{"compound": "strontium titanium oxide (SrTi₅O₁₁)", "space_group": "P2₁/c", "system": "(011)-oriented surface", "method": "ML-r2SCAN", "ionization energy [eV]": 7.28}
{"compound": "B₅H₉", "space_group": "I4mm", "system": "(100)-oriented surface", "method": "ML-r2SCAN", "ionization energy [eV]": 7.43}
{"compound": "Cs-Pt compound Cs₂Pt", "space_group": "P6₃/mmc", "system": "(101̄1)-oriented surface", "method": "ML-r2SCAN+rVV10", "ionization energy [eV]": 2.37}
{"compound": "IrP₃O₉", "space_group": "Cc", "system": "(010)-oriented surface", "method": "ML-r2SCAN", "ionization energy [eV]": 6.93}